## Fe$_4$CoIn$_5$ [P4/mmm]
ML-r2SCAN meta-GGA results
predicted band gap: 0.0 eV

## Ga$_{0.83}$In$_{0.06}$Zn$_{0.06}$La$_{0.05}$O$_{1.47}$ glass
ML-r²SCAN+rVV10 results
remark: a learned potential made the glass
Young's modulus: 111 GPa

## Ca$_4$ScPd$_5$(113) slab [P4/mmm]
ML-r2SCAN meta-GGA results
surface energy: 1.0 J/m²

## Cu$_5$Au$_6$As [Immm], $\mathrm{Au_{i}}$ diffusion, path: the easiest
ML-r²SCAN on a learned potential's paths results
migration barrier: 0.1 eV